Estimates for ideal, clean interfaces

Formula  Functional  Work of separation [J/m²]
NbIr3(110)/TiAl(101)  ML-estimated r2SCAN+rVV10  5.28
CuAl2(110)/Cu(111)  ML-estimated r2SCAN+rVV10  2.89